Approximate values from a learned model for possibly hypothetical materials (not first-principles results)

When Pd on BeTe(001) is calculated with ML-DFT-r2SCAN, the interface energy per unit area is -0.55 J/m2. We ran ML-DFT-r2SCAN on an ErSi/Ga2AsSb(001) Schottky contact and found that its interface energy per unit area is -0.11 J/m2. When a TaMoN/Si(001) Schottky contact, with H segregation is calculated with ML-DFT-r2SCAN, the interface energy per unit area is 0.59 J/m2. When CoSi on AlN(10-10) is calculated with ML-DFT-r2SCAN, the interface energy per unit area is 2.66 J/m2. We ran ML-DFT-r2SCAN on a Ta/ZnO(0001) Schottky contact and found that its interface energy per unit area is -2.98 J/m2. We ran ML-DFT-r2SCAN on a VSi2/InP(110) Schottky contact and found that its interface energy per unit area is 1.62 J/m2. When HfSn on Ge(001) is calculated with ML-DFT-r2SCAN, the interface energy per unit area is 0.40 J/m2. We ran ML-DFT-r2SCAN on a TiAl3/InAlAs2(001) Schottky contact and found that its interface energy per unit area is 0.91 J/m2. When a ScAu/ZnTe(110) Schottky contact is calculated with ML-DFT-r2SCAN, the interface energy per unit area is -0.01 J/m2. We ran ML-DFT-r2SCAN on an AgZn/AlGaAs2(110) Schottky contact and found that its interface energy per unit area is 0.82 J/m2. We ran ML-DFT-r2SCAN on a TaNi2/InGaP2(001) Schottky contact and found that its interface energy per unit area is 0.48 J/m2. We ran ML-DFT-r2SCAN on a PtBi/CdS(10-10) Schottky contact and found that its interface energy per unit area is 0.58 J/m2. When a Hf2Ga/CdSe(0001) Schottky contact is calculated with ML-DFT-r2SCAN, the interface energy per unit area is -0.31 J/m2. We ran ML-DFT-r2SCAN on a Nb3Au2/AlGaN2(000-1) Schottky contact and found that its interface energy per unit area is 0.92 J/m2. We ran ML-DFT-r2SCAN on Zr2Rh on AlGaN2(000-1) and found that its interface energy per unit area is -1.09 J/m2. When a PdCu3/AlN(0001) Schottky contact is calculated with ML-DFT-r2SCAN, the interface energy per unit area is 2.01 J/m2. When Ta5Si3 on O-terminated diamond(001) is calculated with ML-DFT-r2SCAN, the interface energy per unit area is -2.11 J/m2. When an OsB2/InP(001) Schottky contact is calculated with ML-DFT-r2SCAN, the interface energy per unit area is 1.51 J/m2. We ran ML-DFT-r2SCAN on a VRh3/ZnS(110) Schottky contact and found that its interface energy per unit area is 1.12 J/m2. We ran ML-DFT-r2SCAN on a SrGe/GaN(000-1) Schottky contact and found that its interface energy per unit area is 1.18 J/m2. When a NbNi3/AlAs(110) Schottky contact is calculated with ML-DFT-r2SCAN, the interface energy per unit area is 1.03 J/m2. When a PdGe/4H-SiC(0001) Schottky contact is calculated with ML-DFT-r2SCAN, the interface energy per unit area is 1.59 J/m2. When a RuB2/SiGe(001) Schottky contact is calculated with ML-DFT-r2SCAN, the interface energy per unit area is 1.27 J/m2. We ran ML-DFT-r2SCAN on a Ni2In3/Ge(001) Schottky contact and found that its interface energy per unit area is 0.84 J/m2.